Surrogate-model predictions for known or invented materials (not calculations)

Calculations on BeTe (111)A [F-43m] grown on SnO2 (101) [P4_2/mnm] with ML-r²SCAN+rVV10 with HSE06 band edges yield a valence offset (film less substrate) of 2.79 eV.
Calculations on NaBr (110) [Fm-3m] grown on RbTmS2 (10-14) [R-3m] with ML-r²SCAN+rVV10 with HSE06 band edges (remark: 4f levels left out) yield a valence offset (film less substrate) of -1.57 eV.
With ML-r²SCAN+rVV10 with HSE06 band edges, we obtain for RbF (100) [Fm-3m] grown on BeO (10-10) [P6_3mc] a valence offset (film less substrate) of -1.60 eV.
With ML-r²SCAN+rVV10 with HSE06 band edges, we obtain for C (100) [Fd-3m] grown on BaI2 (101) [Pnma] a valence offset (film less substrate) of 0.15 eV.
With ML-r²SCAN+rVV10 with HSE06 band edges, we obtain for KLaO2 (10-14) [R-3m] grown on InPS4 (100) [I-4] a valence offset (film less substrate) of 1.76 eV.
With ML-r²SCAN+rVV10 with HSE06 band edges, we obtain for Pm-3m TlCl(100) on Cmcm AgCuS(001) a valence offset (film less substrate) of -0.96 eV.
With ML-r²SCAN+rVV10 with HSE06 band edges, we obtain for ZnS (100) [F-43m] grown on SrCO3 (101) [Pnma] a valence offset (film less substrate) of 2.07 eV.
With ML-r²SCAN+rVV10 with HSE06 band edges, we obtain for Bi2Se3 (0001) [R-3m] grown on GdTaO4 (11-1) [P2/c] (remark: 4f levels left out) a valence offset (film less substrate) of 2.08 eV.